crystal; theory; Schottky barrier to the conduction band [eV]
TiN(001) on Li2SiO3(100) (lithium metasilicate structure); ML-r²SCAN+rVV10 with HSE06 band edges; 1.92